Values estimated by a neural network (not simulated directly).

formula & theory & hole barrier from the film into the substrate [eV] \\
\hline
I41/a SrZnF4(101) on R-3c Al2O3(0001), fit 2 & ML-r²SCAN+rVV10 with HSE06 band edges & -2.0 \\
ZnSnP$_{2}$(101) [I$\bar{4}$2d] covered by OsAl$_{2}$(001) [I4/mmm], fit 2 & ML-r²SCAN+rVV10 with HSE06 band edges & 0.0 \\
LuPO$_{4}$(100) [I4$_{1}$/amd] covered by MoO$_{3}$(100) [Pnma] & ML-r²SCAN+rVV10 with HSE06 band edges & -1.3 \\
GeS(001) [Pnma] covered by NaI(110) [Fm$\bar{3}$m] & ML-r²SCAN+rVV10 with HSE06 band edges & -1.2 \\